Predictions of a model fitted to DFT for materials that may not exist (not simulated directly):

With ML-r²SCAN+rVV10, we obtain for Al0.5Hf0.5OxNy glass (N/(N+O) = 0.42) (remark: a learned potential made the glass) a Young's modulus E of 169 GPa.

Calculations on As28Ga60S12 glass with an ML model of a learned potential yield a density of 4.62 g cm⁻³.

With ML-r²SCAN, we obtain for a neutral Vac_O center in rhombohedral PdSc4Ge3O14 (R-3m) (O-rich chemical potentials) a formation energy E_f of 2.48 eV.

With ML-r²SCAN, we obtain for the (20-1) facet of monoclinic Ca2Zr5N8 (C2/m) an ionization potential (IP) of 4.15 eV.

Calculations on monoclinic LuAgV2Te4 (P2_1/m) with ML-r²SCAN yield a bulk modulus of 54 GPa.

Calculations on monolayer HfS2 on Nb(110) with ML-r²SCAN+rVV10 with HSE06 band edges (remark: this method failed a lab check) yield a φBn of 0.44 eV.

Calculations on monoclinic Li2Zr3Ti9Cu7 (P2_1/m) with ML-r²SCAN yield an enthalpy of formation of -0.07 eV atom⁻¹.

Calculations on hexagonal Hf3VAl3Si2 (P-62m) with ML-r²SCAN yield a shear modulus of 89 GPa.

With ML-r²SCAN with HSE06 band edges, we obtain for a H_i center in tetragonal MnTi3O8 (P-4m2) (optimal growth conditions for forming the defect) (remark: further charges may be stable) an energy of defect formation with the Fermi level at the gap centre of -0.40 eV.

Calculations on tetragonal Ga2SiSe (I-42d) with ML-r²SCAN and r²SCAN+rVV10 yield a total (electronic + ionic) dielectric constant of 14.1.

Calculations on trigonal Y3Al2Co14 (P-3m1) with ML-r²SCAN yield an enthalpy of formation of -0.14 eV atom⁻¹.

With ML-r²SCAN+rVV10, we obtain for ML WSSe (Se side down)/Cu3Au(111) a Wad (unrelaxed) of 0.65 J m-2.

With ML-HSE, we obtain for hexagonal NH4In(C2O4)2·2H2O (P6_222) a predicted bandgap of 5.49 eV.

With ML-r²SCAN, we obtain for AgCo2InGa (P4/mmm) an enthalpy of formation of 0.08 eV atom⁻¹.

Calculations on La0.5Bi0.5Al0.5Lu0.5O3/SrSnO3 on KTa0.25Sb0.75O3(001) with an ML model of a dielectric-dependent hybrid + SOC (remark: this method failed a lab check) yield a VBO (La0.5Bi0.5Al0.5Lu0.5O3 − SrSnO3) of 1.67 eV.

Calculations on CuSe2O7 (P-1) with ML-r²SCAN and HSE06 yield an electronic dielectric constant of 2.87.

With ML-HSE, we obtain for Ta0.43Si0.25Y0.24Ti0.08O2.095 glass (remark: a learned potential made the glass) a predicted energy gap including band tails of 4.72 eV.

With ML-r²SCAN+rVV10 with HSE06 band edges, we obtain for MgO(110) covered by W(110) a φBn of 2.55 eV.

With ML-r²SCAN, we obtain for tetragonal RaBr2F8 (I-4) (remark: without LO-TO splitting) a maximum zone-center phonon frequency (no LO-TO splitting) of 540 cm^-1.

With ML-r²SCAN with HSE06's shift, we obtain for Ga0.55W0.24Al0.15La0.06O1.86 glass (remark: a learned potential made the glass; this method failed a lab check) a predicted Tauc gap of 4.33 eV.

Calculations on amorphous Ge20La13Se67 with ML-r²SCAN (remark: a learned potential made the glass) yield an εs of 12.2.

With ML-r²SCAN, we obtain for orthorhombic Y7Ga4Ni4Sn20Rh (Amm2) an enthalpy of formation of -0.45 eV atom⁻¹.

With ML-r²SCAN, we obtain for a Co3Sc/HfSiO4 stack, with 7 interfacial O atoms per nm² (remark: a learned potential made the glass; this method failed a lab check) an effective work function (EWF) of 4.26 eV.

Calculations on trigonal NaVWO6 (P-31c) with ML-r²SCAN yield a bulk modulus of 67 GPa.